Estimated by a model fitted to DFT

wurtzite aluminum nitride in P6₃mc, no. 186, (O_N + Y_Al) complex by surrogate HSE06 hybrid DFT -> complex binding energy (positive means attraction) for neutral defects 0.92 eV
4H-silicon carbide in P6₃mc, no. 186, (Pd_Si + V_C) complex by estimated HSE06 hybrid DFT -> complex binding energy (positive means attraction) for Pd_Si²⁻ + V_C⁰ -> (Pd_Si-V_C)²⁻ 2.68 eV
tetragonal STO in I4/mcm, no. 140, (B_Sr + Be_Sr) complex by ML-HSE06 hybrid DFT -> complex binding energy (positive means attraction) for Fermi level at the host's own trapped hole's level 0.27 eV
ferroelectric orthorhombic hafnia, (Hf_O + Si_Hf) complex by estimated HSE06 hybrid DFT -> complex binding energy (positive means attraction) for Hf_O⁶⁺ + Si_Hf⁰ -> (Hf_O-Si_Hf)⁶⁺ 2.5 eV
cubic yttria in Ia3̄, no. 206, (Zr_Y + Feᵢ) complex by estimated HSE06 hybrid DFT -> complex binding energy (positive means attraction) for Zr_Y⁺ + Feᵢ³⁺ -> (Zr_Y-Feᵢ)⁴⁺ -0.67 eV
sapphire (aluminum oxide), (C_O + Sn_Al) complex by estimated HSE06 hybrid DFT -> complex binding energy (positive means attraction) for C_O²⁺ + Sn_Al⁺ -> (C_O-Sn_Al)³⁺ 0.12 eV
MgO in Fm-3m, Li on Mg's site next to S on O's site by ML-estimated HSE06 hybrid DFT -> complex binding energy (positive means attraction) for Fermi level at the valence band maximum 3.19 eV
ZB gallium(III) arsenide, (Fe_Ga + Ga_As) complex by surrogate HSE06 hybrid DFT -> complex binding energy (positive means attraction) for Fe_Ga⁰ + Ga_As⁻ -> (Fe_Ga-Ga_As)⁻ 0.82 eV
tetragonal germania, (Al_Ge + Ta_Ge) complex by estimated HSE06 hybrid DFT -> complex binding energy (positive means attraction) for Al_Ge⁻ + Ta_Ge⁺ -> (Al_Ge-Ta_Ge)⁰ 0.49 eV
Cu2O in Pn-3m, interstitial Co next to interstitial vanadium (V, which isn't a vacancy) by ML-estimated HSE06 hybrid DFT -> complex binding energy (positive means attraction) for neutral defects 0.96 eV
wurtzite gallium(III) nitride, (Be_Ga + Kᵢ) complex by estimated HSE06 hybrid DFT -> complex binding energy (positive means attraction) for Be_Ga⁻ + Kᵢ⁺ -> (Be_Ga-Kᵢ)⁰ 0.9 eV
cubic indium(III) oxide, (Zr_In + Cuᵢ) complex by ML-predicted HSE06 hybrid DFT -> complex binding energy (positive means attraction) for neutral defects -0.23 eV